crystal, space group, method, remark, result
Ni6SiZr2, C2/m, ML-DFT (r2SCAN), -, plasma frequency 3.28 eV
Na3VO4, I-42m, ML-DFT (r2SCAN), without LO-TO splitting, maximum zone-center phonon frequency (no LO-TO splitting) 823 cm⁻¹
C2Ti3Tl, P6_3/mmc, ML-DFT (r2SCAN), -, estimated band gap 0.00 eV
AgSc2, Pnma, ML-DFT (r2SCAN), -, average linear thermal expansivity at T = 300 K 11.1 10⁻⁶/K
Ru2CrSi, Fm-3m, ML-G0W0 with spin-orbit coupling, -, estimated band gap 0.23 eV
Fm-3m Al(110) on I4/mcm TlInTe2(211), -, ML-r2SCAN+rVV10 with HSE06 band edges, this method failed a lab check, Schottky barrier Φn 0.15 eV
amorphous Te50Pb22Al20Bi8 oxide, -, ML-r2SCAN with HSE06's shift, a learned potential made the glass; this method failed a lab check, estimated band gap energy by the Tauc method 3.63 eV
Ca7La2ScGe3B3O22, Cm, ML-DFT (r2SCAN), without LO-TO splitting, maximum zone-center phonon frequency (no LO-TO splitting) 1116 cm⁻¹
AlGaAs (Al fraction 0.0625)/AlGaAs (Al fraction 0.4375) (substrate: GaAs0.375P0.625(001)), -, ML-HSE06 + spin-orbit coupling, this method failed a lab check, valence band offset Ev(Al0.0625Ga0.9375As) − Ev(Al0.4375Ga0.5625As) 0.22 eV
"amorphous zinc silicon lanthanum oxide (Si/(Zn+Si+La) = 0.35, La/(Zn+Si+La) = 0.08)", -, ML-r2SCAN+rVV10, a learned potential made the glass, dens. 4.39 g cm⁻³
Cs2TlInAs2, Ibam, ML-r2SCAN+rVV10, -, electron band mass 0.37 m₀
"amorphous silicon yttrium aluminum oxide (Y/(Si+Y+Al) = 0.26, Al/(Si+Y+Al) = 0.22)", -, ML-r2SCAN+rVV10, a learned potential made the glass, dens. 3.28 g cm⁻³